compound & symmetry & method & intrinsic resistivity at 300 K [μΩ cm] \\
\hline
Hf2Ti & P63/mmc & ML-DFT-r2SCAN & 60 \\
Cr2Ru3N & P-6m2 & ML-DFT-r2SCAN & 19 \\